Machine-learning estimates, not calculations

hexagonal YSi2(10-10) on cubic HfRu(100) was studied in ML-r2SCAN+rVV10, where its work of separation (WoS) equals 4.41 J m-2.
tetragonal NbRu(111) on rhombohedral KHoS2(10-14) was studied in ML-r2SCAN+rVV10 (remark: this method failed a lab check: work of separation), where its work of separation (WoS) equals 1.91 J m-2.
hexagonal Ti(10-10) on tetragonal CoGa3(100) was studied in ML-r2SCAN+rVV10, where its work of separation (WoS) equals 3.88 J m-2.
Within ML-r2SCAN+rVV10, rhombohedral NaTlO2(10-14) on cubic GaAs(110) is found to have a work of separation (WoS) of 0.49 J m-2.
Fd-3m PrPt2(100) on Fm-3m Ca(110) was studied in ML-r2SCAN+rVV10, where its work of separation (WoS) equals 2.46 J m-2.
hexagonal LaGa2(10-11) on orthorhombic DyCl3(010) was studied in ML-r2SCAN+rVV10 (remark: this method failed a lab check: work of separation), where its work of separation (WoS) equals 0.6 J m-2.
Sb(0001) on a BaO-terminated cubic perovskite-type BaSnO3(001) substrate was studied in ML-r2SCAN+rVV10 (remark: this method failed a lab check: a work of adhesion's change between two substrates), where its interfacial cleavage energy equals 0.44 J m-2.
rhombohedral NaLuS2(10-14) on cubic Li3Sb(110) was studied in ML-r2SCAN+rVV10, where its work of separation (WoS) equals 0.6 J m-2.
Within ML-r2SCAN+rVV10, P42/nmc HfO2(001) on R-3m NaHF2(01-12) is found to have a work of separation (WoS) of 0.72 J m-2.
orthorhombic Ag3PS4(010) on cubic CaF2(111) was studied in ML-r2SCAN+rVV10, where its work of separation (WoS) equals 0.34 J m-2.
cubic Ir(100) on orthorhombic SrSnO3(010) was studied in ML-r2SCAN+rVV10 (remark: this method failed a lab check: work of separation), where its work of separation (WoS) equals 2.3 J m-2.
Within ML-r2SCAN+rVV10, cubic Ir(110) on hexagonal Ru2B3(10-12) is found to have a work of separation (WoS) of 4.79 J m-2.
cubic YNiBi(110) on cubic Li2Te(110) was studied in ML-r2SCAN+rVV10, where its work of separation (WoS) equals 1.18 J m-2.
orthorhombic PdSi(101) on cubic PtAl(100) was studied in ML-r2SCAN+rVV10, where its work of separation (WoS) equals 2.46 J m-2.
Within ML-r2SCAN+rVV10, cubic Cu(100) on cubic NdMg2(111) is found to have a work of separation (WoS) of 2.44 J m-2.
C2/m Ni3Sn4(20-1) on C2 Ni5Ge3(100) was studied in ML-r2SCAN+rVV10, where its work of separation (WoS) equals 2.76 J m-2.
Within ML-r2SCAN+rVV10, cubic Nb(110) on tetragonal Mo2B(001) is found to have a work of separation (WoS) of 5.24 J m-2.
Within ML-r2SCAN+rVV10, tetragonal BaHI(001) on cubic AgSbF6(100) is found to have a work of separation (WoS) of 0.44 J m-2.
cubic TbMg(111) on hexagonal SrIn2P2(0001) was studied in ML-r2SCAN+rVV10 (remark: this method failed a lab check: work of separation), where its work of separation (WoS) equals 2.18 J m-2.
Tl(0001) on a β-NaFeO2-type MgSiN2(100) substrate was studied in ML-r2SCAN+rVV10 (remark: this method failed its lab check), where its interfacial cleavage energy equals 0.91 J m-2.
Within ML-r2SCAN+rVV10, cubic YPt3(110) on tetragonal LaCuOS(001) (remark: this method failed a lab check: work of separation) is found to have a work of separation (WoS) of 2.57 J m-2.
Within ML-r2SCAN+rVV10, cubic NaCl(110) on tetragonal LaSF(101) is found to have a work of separation (WoS) of 0.69 J m-2.
cubic Mo3Al2C(110) on cubic FeCo(110) was studied in ML-r2SCAN+rVV10, where its work of separation (WoS) equals 3.87 J m-2.
Within ML-r2SCAN+rVV10, I41/amd Mo2N(001) on P42/mnm RuO2(100) is found to have a work of separation (WoS) of 3.63 J m-2.